-- ML-estimated bandgap of IrAs2O7 is 2.02 eV